K2AlTlTe3S (I-4, no. 82), Tl-on-K antisite defect, at the allowed chemical potentials that minimize its formation energy by ML-r2SCAN+rVV10 with HSE06 band edges (remark: further charges may be stable) -> formation energy with Fermi level in mid gap 0.48 eV
Rh2Ge3Se3 (R-3, no. 148), As incorporated on the Se sublattice by ML-HSE06 (remark: further charges may be stable) -> transition level above valence band (0/-1) 0.00 eV
Sc3SbSe3 (I4132) by ML-r2SCAN -> estimated band gap 0.05 eV
glassy Pb23Sb5Te33Se39 by ML-r2SCAN+rVV10 (remark: a learned potential made the glass) -> Young's modulus 21.0 GPa
glassy (TiO2)0.78(Nb2O5)0.085(La2O3)0.073(Al2O3)0.061 by ML-r2SCAN+rVV10 (remark: a learned potential made the glass) -> density 4.38 g/cm³
single-layer WSi2N4 supported on Ta (111) by ML-r2SCAN+rVV10 -> unrelaxed work of separation 0.53 J/m²
CaAgCoF6 (Pca21), (010) surface, from the bulk band edges by ML-r2SCAN+U -> ionization energy 7.08 eV
melt-quenched amorphous Fe64Ni21Ta7B8 by ML-r2SCAN (remark: a learned potential made the glass; the modulus is about 15% above a fully relaxed glass's) -> Young's modulus 148 GPa